Surrogate-model predictions (not first-principles results)

Q: What does ML-r2SCAN+rVV10 with HSE06 band edges give for Nb(110) on a GeO2(110) (rutile type) substrate?
A: The electron barrier is 0.5 eV.

Task: estimate the ML-r2SCAN+rVV10 with HSE06 band edges result for Pt(001) on LaInO3(100) (orthorhombic perovskite structure).
Answer: electron barrier 2.0 eV

Q: What does ML-r2SCAN+rVV10 with HSE06 band edges give for Ni(001) on a zircon-type ScPO4(100) substrate?
A: The electron barrier is 2.2 eV.

Task: estimate the ML-r2SCAN+rVV10 with HSE06 band edges result for Cd(0001) on a rock salt-type KBr(110) substrate.
Answer: electron barrier 2.3 eV

Q: What does ML-r2SCAN+rVV10 with HSE06 band edges give for Pd(111) on a spinel-type ZnGa2O4(001) substrate?
A: The electron barrier is 1.7 eV.

Task: estimate the ML-r2SCAN+rVV10 with HSE06 band edges result for Pd(111) on LaOCl(001) (matlockite structure).
Answer: electron barrier 2.2 eV

Task: estimate the ML-r2SCAN+rVV10 with HSE06 band edges result for NiAl(110) on BaF2(111) (fluorite structure).
Answer: electron barrier 2.8 eV

Q: What does ML-r2SCAN+rVV10 with HSE06 band edges give for Pd(001) on a cubic perovskite-type KMgF3(110) substrate?
A: The electron barrier is 4.0 eV.

Q: What does ML-r2SCAN+rVV10 with HSE06 band edges give for In(101) on a SiC(11−20) (4H type) substrate?
A: The electron barrier is 1.6 eV.

Task: estimate the ML-r2SCAN+rVV10 with HSE06 band edges result for Cr(110) on V2O5(001) (shcherbinaite structure).
Answer: electron barrier 0.3 eV

Task: estimate the ML-r2SCAN+rVV10 with HSE06 band edges result for TiN(001) on a M′-fergusonite-type YTaO4(010) substrate.
Answer: electron barrier 0.5 eV

Q: What does ML-r2SCAN+rVV10 with HSE06 band edges give for Cu3Au(111) on a rhombohedral perovskite-type LaAlO3(11−20) substrate?
A: The electron barrier is 1.7 eV.

Task: estimate the ML-r2SCAN+rVV10 with HSE06 band edges result for Cd(0001) on a bixbyite-type Sc2O3(110) substrate.
Answer: electron barrier 2.2 eV

Task: estimate the ML-r2SCAN+rVV10 with HSE06 band edges result for Al(111) on a wolframite-type MgWO4(010) substrate.
Answer: electron barrier 0.4 eV

Q: What does ML-r2SCAN+rVV10 with HSE06 band edges give for Cu(111) on a Sn-ended orthorhombic perovskite-type CaSnO3(010) substrate?
A: The electron barrier is 1.4 eV.

Q: What does ML-r2SCAN+rVV10 with HSE06 band edges give for CuZn(110) on a B-type pentoxide-type Ta2O5(110) substrate?
A: The electron barrier is 1.7 eV.

Task: estimate the ML-r2SCAN+rVV10 with HSE06 band edges result for Ta(110) on a calcite-type MgCO3(10−14) substrate.
Answer: electron barrier 2.2 eV

Task: estimate the ML-r2SCAN+rVV10 with HSE06 band edges result for V(110) on a baryte-type BaSO4(001) substrate.
Answer: electron barrier 2.7 eV

Task: estimate the ML-r2SCAN+rVV10 with HSE06 band edges result for Zr(0001) on a rock salt-type LiF(001) substrate.
Answer: electron barrier 4.8 eV

Q: What does ML-r2SCAN+rVV10 with HSE06 band edges give for Ti(0001) on MgAl2O4(001) (spinel structure)?
A: The electron barrier is 2.2 eV.

Q: What does ML-r2SCAN+rVV10 with HSE06 band edges give for Ce(001) on a berlinite-type GaPO4(01−12) substrate?
A: The electron barrier is 1.8 eV.

Task: estimate the ML-r2SCAN+rVV10 with HSE06 band edges result for Ir(001) on a valentinite-type Sb2O3(100) substrate.
Answer: electron barrier 1.7 eV

Q: What does ML-r2SCAN+rVV10 with HSE06 band edges give for TiN(001) on KCl(001) (rock salt structure)?
A: The electron barrier is 1.7 eV.

Q: What does ML-r2SCAN+rVV10 with HSE06 band edges give for Rh(111) on a monazite-type LaPO4(001) substrate?
A: The electron barrier is 3.7 eV.